Estimates, from a fitted model

# ML-estimated band gap [electronvolts]; ML-estimated bulk modulus K [GPa]; ML-estimated high-frequency dielectric constant
Cs2SiH6 | 3.78 12 2.96
Dy(InO2)3 | 3.25 170 3.96
Y<sub>3</sub>Ag<sub>6</sub>Ir<sub>3</sub>BrO<sub>13</sub> | 1.22 110 6.1
Li<sub>0.56</sub>Cu<sub>1.44</sub>ZnSnS<sub>4</sub> | 1.68 63 6.4
LiSi<sub>1.96</sub>Ge<sub>0.04</sub>N<sub>3</sub> | 6.17 180 3.97
YPSe<sub>2</sub>O<sub>8</sub> | 5.35 57 3.47
ErAlO<sub>3</sub> | 7.85 210 3.69
In<sub>1.9</sub>C<sub>0.1</sub>O<sub>3</sub> | 3.50 170 4.00
Cs2OI6 | 1.27 10 5.8
Mn2Te4O11 | 2.89 47 4.27
MnZnTe<sub>3</sub>O<sub>8</sub> | 3.23 47 4.25
Zn<sub>0.92</sub>Hg<sub>0.08</sub>Sc<sub>2</sub>Se<sub>4</sub> | 1.30 71 7.0
CsPrAsSe<sub>4</sub> | 1.79 20 6.0
HgZnTe2 (F-43m) | 0.65 43 9.8
Lu2Se3 | 2.41 55 6.4
Pt0.9Co0.1Se | 0.72 110 14.9
PBrO | 4.01 11 3.66
InBi<sub>1.9</sub>Au<sub>0.1</sub>Se<sub>4</sub>Cl | 1.17 38 11.4
GdH<sub>3</sub>Ir<sub>3</sub>S<sub>6</sub> | 1.47 80 8.6
Si0.8Sn0.2O2 | 6.05 80 2.57
K<sub>1.7</sub>Tl<sub>0.3</sub>Ga<sub>3</sub>AgSe<sub>6</sub> | 1.92 29 5.6
Tb<sub>1.2</sub>Tm<sub>0.8</sub>O<sub>3</sub> | 4.88 150 3.70
Ti0.99Zr0.01O2 | 3.17 210 6.2
Ba<sub>2</sub>Zn<sub>0.2</sub>B<sub>1.98</sub>C<sub>0.02</sub>S<sub>5.2</sub> | 3.43 33 4.34
KYAg2Br6 | 3.24 17 3.51
In<sub>0.94</sub>Tl<sub>0.06</sub>Se (Fm-3m) | 1.03 42 9.8
ZrO<sub>0.1</sub>S<sub>1.9</sub> | 1.84 38 7.5
KAl0.2Te1.8O6 | 1.94 100 4.05
In<sub>0.53</sub>Ga<sub>0.37</sub>Al<sub>0.1</sub>As<sub>0.96</sub>P<sub>0.04</sub> | 1.00 67 11.0
K<sub>1.8</sub>Rb<sub>0.2</sub>SnCl<sub>6</sub> | 4.16 13 2.71
Ga<sub>4</sub>SnO<sub>0.25</sub>S<sub>6.75</sub> | 3.12 37 5.6
GaMo<sub>2.4</sub>Ta<sub>1.6</sub>Se<sub>8</sub> | 0.66 61 10.9